Rough figures, taken from calculations and perturbed at random.

For the complex formed by lanthanum-site yttrium and lanthanum-site strontium in hexagonal La2O3, the approximate HSE transition level ε(0/-) measured from the VBM is about 0.33 eV.
We consider the complex formed by the oxygen vacancy and aluminum-site lanthanum in alpha-Al2O3 (R-3c, No. 167), for which the approximate r²SCAN transition level ε(-/2-) measured from the VBM is 7.6 eV.
Approximate r²SCAN | the complex formed by oxygen-site carbon and gallium-site beryllium in monoclinic Ga2O3 (remark: Be_Ga–C_O(+5) has rearranged away from the named sites; Be_Ga–C_O(+5) may not be converged) | transition level ε(5+/3+) measured from the VBM | about 1.0 eV
For the transition level ε(+/0) measured from the VBM of the complex formed by substitutional silicon and substitutional germanium in C (Fd-3m, No. 227), approximate HSE yields about 0.3 eV.
For a system consisting of the complex formed by substitutional tellurium and substitutional antimony in Si-I, the approximate r²SCAN transition level ε(2+/+) measured from the VBM is about -0.2 eV.
Turning to Sc vacancy in cubic Sc2O3 (Ia-3) (remark: the host may rearrange around v_Sc(+1)), the approximate HSE transition level ε(+/0) measured from the VBM amounts to about 0.64 eV.
Approximate HSE | the complex formed by interstitial hydrogen and the sulfur vacancy in molybdenite (MoS2) (P63/mmc, No. 194) | transition level ε(+/0) measured from the VBM | 0.6 eV
If approximate HSE is used for silicon-site boron in α-quartz O2Si, the resulting transition level ε(+/0) measured from the VBM is 0.12 eV.
According to approximate PBE0, the transition level ε(2+/0) measured from the VBM for the complex formed by interstitial hydrogen and germanium-site antimony in rutile GeO2 (remark: at or just beyond a band edge in HSE06) equals about 4.10 eV.
Within the approximate HSE approximation, the transition level ε(2+/0) measured from the VBM for the complex formed by interstitial hydrogen and nitrogen-site oxygen in c-BN takes the value about 2.40 eV.
In the approximate HSE description of the complex formed by indium-site silicon and phosphorus-site sulfur in zinc blende InP, the transition level ε(2+/+) measured from the VBM is about 1.35 eV.
For hafnium-site magnesium in ordered Hf0.5Zr0.5O2 (Pc, No. 7, modeled as an ordered alloy) (remark: the host may rearrange around Mg_Hf(0)), we find the approximate PBE0 transition level ε(0/-) measured from the VBM to be about 1.75 eV.
